Properties predicted by machine learning:

Calculations on Co81Cr4B15 glass with ML-DFT (r2SCAN) (remark: a learned potential made the glass) yield an energy of formation of 0.1 eV per atom. With ML-r2SCAN+rVV10, we obtain for amorphous 38.9In2O3·31.9WO3·23.6HfO2·5.6SnO2 (remark: a learned potential made the glass) an energy of formation of -2.3 eV per atom. Calculations on amorphous In36Hf26Al24Sn14 oxide with ML-r2SCAN+rVV10 (remark: a learned potential made the glass) yield an energy of formation of -2.6 eV per atom. With ML-r2SCAN+rVV10, we obtain for amorphous 25.8Nb2O5·42.8HfO2·20.1ZrO2·11.3TiO2 (remark: a learned potential made the glass) an energy of formation of -3.3 eV per atom. Calculations on amorphous Si33Sb22Te30Se15 with ML-r2SCAN+rVV10 (remark: a learned potential made the glass) yield an energy of formation of 0.0 eV per atom. With ML-DFT (r2SCAN), we obtain for Ni57W25Si18 glass (remark: a learned potential made the glass) an energy of formation of -0.1 eV per atom. Calculations on amorphous Al49Ti36La15 oxide with ML-r2SCAN+rVV10 (remark: a learned potential made the glass) yield an energy of formation of -3.4 eV per atom. Calculations on amorphous 63.9In2O3·24.6WO3·11.5ZrO2 with ML-r2SCAN+rVV10 (remark: a learned potential made the glass) yield an energy of formation of -2.0 eV per atom. Calculations on amorphous 56Nb2O5·39Al2O3·5B2O3 with ML-r2SCAN+rVV10 (remark: a learned potential made the glass) yield an energy of formation of -2.9 eV per atom. Calculations on amorphous 74.3SiO2·9.3B2O3·10.9ZnO·5.5CaO with ML-r2SCAN+rVV10 (remark: a learned potential made the glass) yield an energy of formation of -2.8 eV per atom. With ML-r2SCAN+rVV10, we obtain for amorphous Ge11As17Te7Se65 (remark: a learned potential made the glass) an energy of formation of -0.1 eV per atom. With ML-r2SCAN+rVV10, we obtain for amorphous Ge5Te83Se12 (remark: a learned potential made the glass) an energy of formation of 0.1 eV per atom. With ML-r2SCAN+rVV10, we obtain for amorphous Al0.66B0.34O1.018N0.321 (remark: a learned potential made the glass) an energy of formation of -2.5 eV per atom. Calculations on amorphous 85.7ZrO2·14.3Al2O3 with ML-r2SCAN+rVV10 (remark: a learned potential made the glass) yield an energy of formation of -3.6 eV per atom. With ML-r2SCAN+rVV10, we obtain for amorphous Ge16Te49Se35 (remark: a learned potential made the glass) an energy of formation of 0.0 eV per atom. Calculations on amorphous Zr77Ba18Ti5 oxide with ML-r2SCAN+rVV10 (remark: a learned potential made the glass) yield an energy of formation of -3.6 eV per atom.